Estimates, from a fitted model

# ML-estimated formation enthalpy [eV per atom]; ML-estimated thermal conductivity [W/(m K)]; ML-estimated Debye temperature [K]
La5In3: -0.52 1.53 170
Be2Si: -0.08 41.9 959
TaV7Ga3Cu: -0.22 7.9 428
K6Br4O2: -1.7 1.18 186
FeS0.266Se1.064: -0.41 2.91 222
caesium metaphosphate: -2.6 1.53 229
TiNi2Sn9: -0.22 16.2 248
VSiPd2 [Fm-3m]: -0.48 9.3 243